Within ML-r2SCAN, Sc6IrGa (Pm-3) is found to have an interband ε2 (2 eV) of 18.3.